Throughout this document, values are a machine-learned model's estimates of what the named functional would produce, not calculations or measurements. Some random noise has been added.

System: the Mnᵢ-Hf_W complex in 2H-WS₂ (P6₃/mmc); functional: estimated HSE06; binding energy E_b for neutral defects (positive means attraction): 1.9 eV.
For the Cl_i defect located at the Si(001)/Ta₀.₇La₀.₃O₂.₂ boundary (remark: an idealized interface; a learned potential made the glass), the interfacial dopant segregation energy expected from estimated r²SCAN is -4.9 eV.
With estimated HSE06, the pairing energy (neutral pair from neutral constituents, isolated defects minus complex) for the (Auᵢ–V_O) defect complex in rutile SnO₂ is 3.7 eV.
Modelling single-layer WS₂ containing the sulfur adatom and an added lithium atom on top of the layer as nearest neighbours with estimated HSE06, one finds that the binding energy (cost of moving the two defects far apart, all species neutral) is 1.95 eV.
